# Predictions of a model fitted to DFT

Q: What does ML-HSE06 give for Ca₄GeN₄ [I4̄]?
A: The optical dielectric constant is 5.11.

Task: estimate the ML-r²SCAN with HSE06 band edges result for O-site Br (Br(O)) in Ga₂SrGe₂O₈ [P2₁/c] (growth conditions giving the lowest defect formation energy) (remark: further charges may be stable).
Answer: E_form (EF at midgap) 0.99 eV

Q: What does ML-HSE06 + SOC give for the InGaN (In content 18.75%)/AlGaN (Al content 93.75%) interface, (0001) orientation, at the in-plane lattice constant of AlN (remark: this method failed a lab check)?
A: The valence band offset (first layer relative to the second layer) is 1.13 eV.

Q: What does ML-HSE06 give for HgSn₆Cd₂Ge₃Te₉Se₃ [P2₁]?
A: The estimated band gap is 0.80 eV.